Estimated by a model fitted to DFT

{"compound": "La2O3", "space_group": "P-3m1", "system": "vacancy-mediated iodine diffusion, hexagonal, on O's site, paired with a vacancy of O, charge +3", "method": "ML-predicted r2SCAN", "migration barrier [eV]": 1.92}
{"compound": "BeO", "space_group": "P63mc", "system": "-2 state of Sr_Be + V_Be complex, wurtzite", "method": "ML-estimated r2SCAN", "kinetic barrier to long-range diffusion [eV]": 2.4}
{"compound": "SiC", "space_group": "P63mc", "system": "Sr migration by the vacancy mechanism, 4H, on Si's site, paired with a vacancy of Si, charge +2", "method": "surrogate r2SCAN", "migration barrier [eV]": 4.63}
{"compound": "WS2", "system": "Ga interstitial in the +1 charge state, bulk 2H", "method": "ML-r2SCAN", "migration barrier [eV]": 1.32}
{"compound": "MgO", "space_group": "Fm-3m", "system": "Cd migration by the interstitial mechanism, rock-salt, charge 0", "method": "estimated r2SCAN", "hopping barrier for long-range diffusion [eV]": 0.82}
{"compound": "tetragonal ZrO2", "system": "As interstitial with charge +5", "method": "estimated r2SCAN", "kinetic barrier to long-range diffusion [eV]": 2.57}
{"compound": "GaSb", "space_group": "F-43m", "system": "tin hopping via vacancies, zinc-blende, on Ga's site, paired with a vacancy of Ga, charge +2", "method": "ML-r2SCAN", "diffusion barrier [eV]": 1.92}
{"compound": "Al2O3", "system": "Se_int carrying total charge 0, corundum", "method": "ML-predicted r2SCAN", "long-range migration barrier [eV]": 1.44}
{"compound": "Si3N4", "space_group": "P63/m", "system": "As migration by the interstitial mechanism, β-phase, charge +3", "method": "estimated r2SCAN", "migration barrier [eV]": 0.26}
{"compound": "GaP", "space_group": "F-43m", "system": "vacancy-assisted Se on P sites (with V_P) in the 0 charge state, zinc-blende", "method": "ML-estimated HSE06", "migration barrier [eV]": 2.88}
{"compound": "C", "system": "+2 state of Fe interstitial, diamond-cubic", "method": "ML-estimated r2SCAN", "migration barrier [eV]": 2.11}
{"compound": "Rh", "space_group": "Fm-3m", "system": "Zr hopping via vacancies, fcc, on Rh's site, paired with a vacancy of Rh", "method": "ML-predicted r2SCAN", "long-range migration barrier [eV]": 1.91}